# Estimates from a network trained on simulations for real and hypothetical materials (not first-principles results)

We ran ML-r²SCAN on amorphous Fe89W11 (remark: a learned potential made the glass) and found that its formation energy is 0.2 eV per atom.
We ran ML-r²SCAN+rVV10 on Ge8Sb37Se55 glass (at.%) (remark: a learned potential made the glass) and found that its formation energy is -0.2 eV per atom.
When Zr91As9 glass (at.%) is calculated with ML-r²SCAN+rVV10 (remark: a learned potential made the glass), the formation energy is -0.2 eV per atom.
We ran ML-r²SCAN+rVV10 on amorphous Al63Ta27Hf10 oxide (remark: a learned potential made the glass) and found that its formation energy is -3.2 eV per atom.
We ran ML-r²SCAN on amorphous Mo68Te19Au13 (remark: a learned potential made the glass) and found that its formation energy is 0.2 eV per atom.
We ran ML-r²SCAN+rVV10 on Si0.85Mg0.15O0.849N0.667 glass (remark: a learned potential made the glass) and found that its formation energy is -2.1 eV per atom.
When Ti17Si10B34H39 glass (at.%, ρ = 2.616 g/cm³) is calculated with ML-r²SCAN+rVV10 (remark: a learned potential made the glass), the formation energy is 0.0 eV per atom.
When amorphous S50Hf50 oxide is calculated with ML-r²SCAN+rVV10 (remark: a learned potential made the glass), the formation energy is -2.8 eV per atom.
When amorphous Y2O3/P2O5/BaO-doped SiO2 (7.3 mol% Y2O3, 5.1 mol% P2O5 and 2.2 mol% BaO) is calculated with ML-r²SCAN+rVV10 (remark: a learned potential made the glass), the formation energy is -3.0 eV per atom.
When Al0.73Si0.25Ca0.02O0.662N0.636 glass is calculated with ML-r²SCAN+rVV10 (remark: a learned potential made the glass), the formation energy is -2.2 eV per atom.
We ran ML-r²SCAN+rVV10 on amorphous Si20Se80 (remark: a learned potential made the glass) and found that its formation energy is -0.2 eV per atom.
We ran ML-r²SCAN+rVV10 on (Ta2O5)0.575(CaO)0.425 glass (remark: a learned potential made the glass) and found that its formation energy is -3.1 eV per atom.
When P0.53Mg0.47O0.879N0.611 glass is calculated with ML-r²SCAN+rVV10 (remark: a learned potential made the glass), the formation energy is -2.0 eV per atom.
We ran ML-r²SCAN+rVV10 on (SiO2)0.649(B2O3)0.243(Al2O3)0.108 glass (remark: a learned potential made the glass) and found that its formation energy is -2.8 eV per atom.
When Si47Se25S28 glass (at.%) is calculated with ML-r²SCAN+rVV10 (remark: a learned potential made the glass), the formation energy is -0.3 eV per atom.
When Si0.66Ba0.2La0.08Al0.06O1.39N0.226 glass is calculated with ML-r²SCAN+rVV10 (remark: a learned potential made the glass), the formation energy is -2.9 eV per atom.
We ran ML-r²SCAN+rVV10 on amorphous Cu46La29Si25 oxide (remark: a learned potential made the glass) and found that its formation energy is -2.6 eV per atom.
We ran ML-r²SCAN+rVV10 on amorphous ZrO2-P2O5-Bi2O3 (molar ratio 61.1:27.8:11.1) (remark: a learned potential made the glass) and found that its formation energy is -2.9 eV per atom.
We ran ML-r²SCAN+rVV10 on amorphous Al61Ge39 oxide (remark: a learned potential made the glass) and found that its formation energy is -2.6 eV per atom.
We ran ML-r²SCAN+rVV10 on (TiO2)0.603(Bi2O3)0.282(HfO2)0.115 glass (remark: a learned potential made the glass) and found that its formation energy is -2.6 eV per atom.
We ran ML-r²SCAN on Zr11P89 glass (at.%) (remark: a learned potential made the glass) and found that its formation energy is -0.2 eV per atom.
When amorphous P0.83Zr0.13La0.04O1.15N0.83 is calculated with ML-r²SCAN+rVV10 (remark: a learned potential made the glass), the formation energy is -1.9 eV per atom.
We ran ML-r²SCAN+rVV10 on amorphous Ti47Zr45Nb8 oxide (remark: a learned potential made the glass) and found that its formation energy is -3.4 eV per atom.
When amorphous Si43Y46H11 at 2.428 g/cm³ is calculated with ML-r²SCAN+rVV10 (remark: a learned potential made the glass), the formation energy is -0.5 eV per atom.